Properties predicted by machine learning for possibly hypothetical materials (not first-principles results)

Q: What does ML-r²SCAN give for Au1 La2 O1 P2 in C2/m?
A: The Drude plasma energy ħΩ_p is 0.62 eV.

Task: estimate the ML-r²SCAN result for Ga1 Ni6 Te2 in I4̄m2.
Answer: Drude plasma energy ħΩ_p 3.23 eV

Q: What does ML-r²SCAN give for Pt1 Ru2 Ti3 in Cmmm?
A: The Drude plasma energy ħΩ_p is 4.42 eV.

Task: estimate the ML-r²SCAN result for Ti2AuZn3 in Cmmm.
Answer: Drude plasma energy ħΩ_p 3.43 eV